Estimates for ideal, clean interfaces

crystal; theory; remark; W_sep [J/m^2]
F-43m InAs (110)/Fm-3m SnF₃ (100) interface; surrogate r²SCAN+rVV10; -; 0.48
Fm-3m Rh₂P (110)/I4/mmm In (110) interface; surrogate r²SCAN+rVV10; -; 2.53
P-62m Pd2Si(0001) on P63/mmc Zr3Al3C5(0001); surrogate r²SCAN+rVV10; -; 2.92
P-62m Pt₂Ge (11-21)/C2/m Pt₃Si (11-1) interface; surrogate r²SCAN+rVV10; -; 2.94
I4/mcm Cr₅B₃ (112)/Im-3m Li (110) interface; surrogate r²SCAN+rVV10; -; 2.69
Pa-3 CoS₂ (100)/Pm-3m VRh₃ (100) interface; surrogate r²SCAN+rVV10; -; 2.98
Pnma PdSi (101)/P-3m1 Nd₂O₂S (0001) interface; surrogate r²SCAN+rVV10; this method failed a lab check: work of separation; 1.14
P4/nmm ZrSiSe (001)/R-3m KSmS₂ (10-14) interface; surrogate r²SCAN+rVV10; this method failed a lab check: work of separation; 0.31
Fd-3m YNi2(110) on Pm-3m SmRh(110); surrogate r²SCAN+rVV10; -; 3.15
Cmcm ZrSi(010) on I-42m Cu2HgGeS4(110); surrogate r²SCAN+rVV10; this method failed a lab check: work of separation; 1.5
I4/m Nb₅Te₄ (110)/P6₃/mmc Ti (0001) interface; surrogate r²SCAN+rVV10; -; 2.36
P6₃/mmc Ru (10-11)/Fm-3m Na₂Se (110) interface; surrogate r²SCAN+rVV10; this method failed a lab check: work of separation; 1.37